A fitted model's guesses for materials that may not exist.

Calculations on IrCrBiO6 (P4_2nm) with ML-r2SCAN+U yield a predicted band gap E_g of 0.00 eV. With ML-r²SCAN, we obtain for WZn2O5 (P2_1/c) a predicted band gap E_g of 2.98 eV. Calculations on Cu4Ag3Mn (P-3m1) with ML-r²SCAN yield a predicted band gap E_g of 0.00 eV. Calculations on GaAu2ZrP (P3m1) with ML-r2SCAN+rVV10 yield a predicted band gap E_g of 0.00 eV. With ML-r2SCAN+rVV10, we obtain for TbPt6P (P-6m2) (remark: 4f levels left out) a predicted band gap E_g of 0.00 eV. Calculations on TaRbO3 (R-3) with ML-r2SCAN+rVV10 yield a predicted band gap E_g of 4.95 eV. With ML-r²SCAN, we obtain for NdHSe (P4/nmm) (remark: 4f levels left out) a predicted band gap E_g of 1.41 eV. With ML-r²SCAN, we obtain for RuNi4Ti5 (P4/mmm) a predicted band gap E_g of 0.00 eV.